Surrogate-model predictions

[ML-predicted HSE06] β-Ga2O3, extra H atom between lattice sites and the Li interstitial on neighbouring sites (remark: shallow levels aren't counted): location of ε(+2/0) above the valence band edge = 4.06 eV
[surrogate HSE06] alpha-Al2O3 in R-3c, complex of a Te atom occupying an O site and Ti replacing an Al atom (remark: shallow levels aren't counted): ε(+2/+1) − E_V = 1.51 eV
[ML-estimated HSE06] beta-Si3N4, Li on Si's site next to Ti on Si's site (remark: shallow levels aren't counted): ε(0/-1) − E_V = 0.82 eV
[surrogate HSE06] cubic Y2O3 in Ia-3, Ag on Y's site next to interstitial Co (remark: shallow levels aren't counted): +1/0 charge-state transition energy above the VBM = 1.71 eV
[surrogate HSE06] 4H-SiC, Re_Si substitutional defect next to the Sn-on-Si substitution (remark: shallow levels aren't counted): +3/+2 ionization level above the VBM = 0.27 eV
[ML-estimated HSE06] monoclinic HfO2, substitutional W on the Hf sublattice beside K replacing a Hf atom (remark: shallow levels aren't counted): +3/+2 level relative to the VBM = 0.29 eV
[ML-estimated HSE06] rutile SnO2, substitutional Si on the Sn sublattice beside substitutional Li on the Sn sublattice (remark: shallow levels aren't counted): (+2/+1) level measured from the valence band maximum = 0.33 eV
[ML-HSE06] ceria (CeO2) in Fm-3m, N_O-Cu_i complex (remark: shallow levels aren't counted): (+7/+6) level measured from the valence band maximum = 0.69 eV
[ML-HSE06] C in Fd-3m, nearest-neighbour configuration of substitutional Y on the C site and the Hf-on-C substitution (remark: shallow levels aren't counted): transition level for +1/0 relative to the VBM = 3.02 eV
[surrogate HSE06] α-quartz SiO2, O vacancy next to interstitial Cr (remark: shallow levels aren't counted): thermodynamic charge transition level (+2/+1) from the valence band = 2.64 eV
[estimated HSE06] bulk 2H-WSe2, Cl replacing a Se atom next to K substituting for W (remark: shallow levels aren't counted): -1/-2 charge-state transition energy above the VBM = 0.81 eV
[estimated HSE06] zinc-blende GaAs, empty Ga lattice site adjacent to a single Lu atom replacing Ga (remark: shallow levels aren't counted): -1/-2 level relative to the VBM = 0.53 eV